Surrogate-model predictions

We ran surrogate r2SCAN+rVV10 on a film of tetragonal BaNb7O9(001) on Pu2C3-type Y2C3(100) and found that its interface separation energy is 1.77 J/m2.
We ran surrogate r2SCAN+rVV10 on Pm-3m YbIn(100) on P42/mnm TaO2(110) and found that its interface separation energy is 2.07 J/m2.
When a film of cubic PbS(100) on rhombohedral BiAlO3(11-20) is calculated with surrogate r2SCAN+rVV10, the interface separation energy is 0.73 J/m2.
When Pnma Nb2C(100) on Fm-3m TaN(100) is calculated with surrogate r2SCAN+rVV10, the interface separation energy is 3.6 J/m2.
We ran surrogate r2SCAN+rVV10 on the NaTaO3(120)–Cd(0001) interface (remark: this method failed a lab check: a work of adhesion's change between two substrates) and found that its work of interfacial separation per unit area is 0.37 J/m2.
When a film of orthorhombic CaAg(010) on D0a TaNi3(010) is calculated with surrogate r2SCAN+rVV10, the interface separation energy is 2.71 J/m2.
We ran surrogate r2SCAN+rVV10 on P63/mmc Pt2Si3(10-10) on R-3m CaUO4(01-12) (remark: this method failed a lab check: work of separation) and found that its interface separation energy is 2.05 J/m2.
We ran surrogate r2SCAN+rVV10 on a film of pyrite-type PdAs2(110) on cubic LaPd3(110) and found that its interface separation energy is 2.75 J/m2.
When a film of rhombohedral PdCoO2(01-15) on body-centered tetragonal In(110) is calculated with surrogate r2SCAN+rVV10, the interface separation energy is 2.55 J/m2.
When a film of monoclinic CuAl(001) on hexagonal InN(10-10) is calculated with surrogate r2SCAN+rVV10 (remark: this method failed a lab check: work of separation), the interface separation energy is 2.28 J/m2.
We ran surrogate r2SCAN+rVV10 on R-3m CdCl2(0001) on Fm-3m Li2S(111) and found that its interface separation energy is 0.31 J/m2.
We ran surrogate r2SCAN+rVV10 on a film of hexagonal TaB2(10-11) on tetragonal V3B2(100) and found that its interface separation energy is 4.44 J/m2.
When a film of hexagonal MnSb(10-10) on orthorhombic YCuS2(100) is calculated with surrogate r2SCAN+rVV10 (remark: this method failed a lab check: work of separation), the interface separation energy is 0.61 J/m2.
When P4132 Ta3Al2C(100) on Ibam Ba2ZnSb2(010) is calculated with surrogate r2SCAN+rVV10 (remark: this method failed a lab check: work of separation), the interface separation energy is 1.76 J/m2.
When a film of cubic LaH2(111) on hexagonal LiPd(10-11) is calculated with surrogate r2SCAN+rVV10, the interface separation energy is 1.67 J/m2.
When a film of cubic LaTe(100) on 4H SiC(11-20) is calculated with surrogate r2SCAN+rVV10 (remark: this method failed a lab check: work of separation), the interface separation energy is 1.75 J/m2.
When P42/mnm IrO2(101) on Cmcm TaB(001) is calculated with surrogate r2SCAN+rVV10, the interface separation energy is 4.31 J/m2.
When Immm V3B4(001) on Fddd TiSi2(010) is calculated with surrogate r2SCAN+rVV10, the interface separation energy is 4.16 J/m2.